Estimates, from a fitted model

Columns: ML-estimated lattice constant a [nm]; ML-estimated polycrystalline bulk modulus [GPa]; ML-estimated thermal conductivity [W/(cm K)]
Na2Bi5BO11 [P4/mbm, #127] is 1.01 55 0.0094
NaY3H6S2O14 [R-3m] is 0.80 64 0.0153
Ca3AgSbO6 [R-3c, #167] is 0.92 117 0.0176
HoGa3C3 [P63/mmc, #194] is 0.358 145 0.086
Li2ZrGe3O9 [P-3c1, #165] is 0.72 99 0.0340
Sr8Ga12.72Si27Ge6.28 [Pm-3n, #223] is 1.00 74 0.102
FeCoCuPt [Fm-3m] is 0.456 183 0.416
Si5Sn12 [R3, #146] is 0.77 58 0.080